Neural-network predictions for possibly hypothetical materials (not calculations).

When orthorhombic vanadium niobium carbide (VNbC) [Pmn2$_1$] is calculated with ML-DFT-r2SCAN, the ε″(633 nm) is 24.6.